Task: estimate the ML-DFT (r2SCAN) result for the (10-1) surface of ZnTeO4 in P21/c.
Answer: ionization energy 7.8 eV

Q: What does ML-r2SCAN+rVV10 give for H3 Nd2 Rb1 Te3 in #11?
A: The bulk modulus is 26 GPa.

Q: What does ML-DFT (r2SCAN) give for Cu2ZrO5 (copper zirconium oxide) in #14?
A: The mean electron effective mass is 2.2 m_e.

Task: estimate the ML-DFT (r2SCAN) result for Re2P (rhenium phosphide) in #70.
Answer: shear modulus 152 GPa

Task: estimate the ML-DFT (r2SCAN) result for CoSi on ZnO(10-10).
Answer: interface energy 1.6 J/m²

Q: What does ML-DFT (r2SCAN) give for ScIn5O4 in P-3m1?
A: The estimated band gap is 0.0 eV.

Q: What does ML-hybrid DFT (HSE06) give for ordered Mn3VSe7.5S2.5 in #146?
A: The estimated band gap is 0.0 eV.

Task: estimate the ML model of the study of a defect (r2SCAN, against HSE06's band edges) result for F on O's site in Ba4Al6O12Te in I-43m (remark: further charges may be stable).
Answer: defect's formation energy in mid-gap, under the growth that favours it 0.2 eV